To the reader: each result here is what a machine-learned model estimates the named functional would give, not a calculation or measurement. Some random noise has been added.

According to ML-predicted hybrid DFT (HSE06), the binding energy E_b for neutral defects (positive = bound) for the vacancy–Ru complex (V_{Si}–Ru_{i}) in 4H-SiC equals 9.1 eV.
Checked the ML-predicted hybrid DFT (HSE06) binding energy E<sub>b</sub> (neutral defects, isolated defects minus complex) for the P<sub>Hf</sub>–Sc<sub>Zr</sub> complex in ordered Hf<sub>0.5</sub>Zr<sub>0.5</sub>O<sub>2</sub> (Pc, alloy in an ordered configuration) and got 4.78 eV.
Entry for a vacancy of O next to interstitial Cr in ZrSiO4 (I41/amd): ML-predicted hybrid DFT (HSE06) binding energy Eb (> 0 is attractive) for neutral defects = 3.1 eV.
For a complex of an added titanium atom on top of the layer and nitrogen substituting for Mo at nearest-neighbour separation in single-layer MoTe$_{2}$, the ML-predicted hybrid DFT (HSE06) defect-pair binding energy (all species neutral, positive for attraction) is 3.7 eV.
The ML-predicted hybrid DFT (HSE06) data give the binding energy (positive if they attract) (between neutral defects) for the Se-Mn pair (Se_N–Mn_i) in β-Si3N4 as -0.1 eV.
We consider a fluorine–tungsten defect pair (F_i–W_Si) in sinoite (disilicon dinitride oxide), for which the ML-predicted hybrid DFT (HSE06) Eb for neutral pair from neutral constituents (positive means attraction) is 3.1 eV.
The complex binding energy (neutral pair from neutral constituents, positive = bound) obtained with ML-predicted hybrid DFT (HSE06) for a Bi-on-C substitution adjacent to the Co interstitial in 3C-carborundum (F-43m) is 0.1 eV.
ML-predicted hybrid DFT (HSE06) predicts the binding energy E$_b$ (neutral pair from neutral constituents, positive if bound) for $\mathrm{Re_{Ti}}$-$\mathrm{C_{i}}$ in rutile (titania) to be about 0.18 eV.
